Estimates for ideal, clean interfaces

When a film of cubic ScRh3(110) on tetragonal MnPt(001) is calculated with ML-estimated r2SCAN+rVV10, the work of separation is 4.8 J/m².
We ran ML-estimated r2SCAN+rVV10 on a film of orthorhombic Bi2TeO6(010) on cubic AlP(100) and found that its work of separation is 2.9 J/m².
When a film of hexagonal MgB2(0001) on cubic Rh(100) is calculated with ML-estimated r2SCAN+rVV10, the work of separation is 5.5 J/m².
When a film of hexagonal MoSe2(0001) on trigonal Ge2Sb2Te5(0001) is calculated with ML-estimated r2SCAN+rVV10, the work of separation is 0.3 J/m².
We ran ML-estimated r2SCAN+rVV10 on Fm-3m Rh(111) on P63/mmc Zr3Al3C5(0001) and found that its work of separation is 4.2 J/m².
When Pm-3m TiRu(110) on R-3m Bi2Te2Se(0001) is calculated with ML-estimated r2SCAN+rVV10 (remark: this method failed a lab check: work of separation), the work of separation is 1.7 J/m².
We ran ML-estimated r2SCAN+rVV10 on a film of hexagonal HfB2(10-11) on orthorhombic ZnAs(001) (remark: this method failed a lab check: work of separation) and found that its work of separation is 1.8 J/m².